Q: What does ML-r2SCAN give for MnN (Fm-3m, #225)?
A: The orientation-averaged linear expansion coefficient α(300 K) is 9.6 ppm/K.

Task: estimate the ML-r2SCAN, quasi-harmonic to first order result for In11Sn (R-3).
Answer: α_V/3 at 300 K (r2SCAN) 23.9 ppm/K

Q: What does ML-r2SCAN+rVV10 give for SnAs14Se23 (P-4n2, #118)?
A: The orientation-averaged linear expansion coefficient α(300 K) is 15.8 ppm/K.

Q: What does ML-r2SCAN give for Te3Ir3O2 (P3m1, #156)?
A: The orientation-averaged linear expansion coefficient α(300 K) is 9.3 ppm/K.

Task: estimate the ML-r2SCAN result for Ge2As2S7 (Pc, #7).
Answer: orientation-averaged linear expansion coefficient α(300 K) 16.5 ppm/K

Q: What does ML-r2SCAN, quasi-harmonic to first order give for L21 Pd2ZrIn?
A: The α_V/3 at 300 K (r2SCAN) is 13.1 ppm/K.

Q: What does ML-r2SCAN+rVV10, quasi-harmonic to first order give for Cs4Ti2ZnCuO8 (P21, #4)?
A: The α_V/3 at 300 K (r2SCAN) is 14.9 ppm/K.

Q: What does ML-r2SCAN give for Hf5Sb4 (P63/mcm, #193)?
A: The orientation-averaged linear expansion coefficient α(300 K) is 11.2 ppm/K.

Task: estimate the ML-r2SCAN result for Ti3MnW2O10 (Cm, #8).
Answer: orientation-averaged linear expansion coefficient α(300 K) 5.1 ppm/K

Q: What does ML-r2SCAN, quasi-harmonic to first order give for BeSiN2 (Imma, #74)?
A: The α_V/3 at 300 K (r2SCAN) is 3.4 ppm/K.

Q: What does ML-r2SCAN, quasi-harmonic to first order give for IrZn2Sb (P63cm, #185)?
A: The α_V/3 at 300 K (r2SCAN) is 12.6 ppm/K.

Q: What does ML-r2SCAN, quasi-harmonic to first order give for KN3 (Pa-3, #205)?
A: The α_V/3 at 300 K (r2SCAN) is 39.1 ppm/K.

Task: estimate the ML-r2SCAN, quasi-harmonic to first order result for K6Rb4La5Ce5S20 (R3, #146).
Answer: α_V/3 at 300 K (r2SCAN) 15.2 ppm/K

Task: estimate the ML-r2SCAN result for VRh5 (Cmmm, #65).
Answer: orientation-averaged linear expansion coefficient α(300 K) 8.7 ppm/K

Q: What does ML-r2SCAN, quasi-harmonic to first order give for BaMg5Be3Si3O15 (P-43n)?
A: The α_V/3 at 300 K (r2SCAN) is 4.6 ppm/K.

Task: estimate the ML-r2SCAN, quasi-harmonic to first order result for Ni3In (P1, #1).
Answer: α_V/3 at 300 K (r2SCAN) 13.6 ppm/K

Task: estimate the ML-r2SCAN, quasi-harmonic to first order result for Rb2La2O(OH)6 (Aea2).
Answer: α_V/3 at 300 K (r2SCAN) 22.2 ppm/K

Q: What does ML-r2SCAN, quasi-harmonic to first order give for SnGeAs2 (I-42d, #122)?
A: The α_V/3 at 300 K (r2SCAN) is 7.1 ppm/K.

Task: estimate the ML-r2SCAN, quasi-harmonic to first order result for Sr2AlSbTe5 (Cmc21, #36).
Answer: α_V/3 at 300 K (r2SCAN) 16.4 ppm/K

Q: What does ML-r2SCAN+U give for Sr2CrTiO6 (P63/mmc, #194)?
A: The orientation-averaged linear expansion coefficient α(300 K) is 10.6 ppm/K.

Q: What does ML-r2SCAN+U give for MnGeO3 (P21/c, #14)?
A: The orientation-averaged linear expansion coefficient α(300 K) is 8.6 ppm/K.

Task: estimate the ML-r2SCAN, quasi-harmonic to first order result for Cr6Ga2Co5Ni30 (Pnma).
Answer: α_V/3 at 300 K (r2SCAN) 11.3 ppm/K

Q: What does ML-r2SCAN, quasi-harmonic to first order give for La5Se6 (C2/m)?
A: The α_V/3 at 300 K (r2SCAN) is 10.7 ppm/K.

Task: estimate the ML-r2SCAN, quasi-harmonic to first order result for W10Si3B3 (P321, #150).
Answer: α_V/3 at 300 K (r2SCAN) 5.8 ppm/K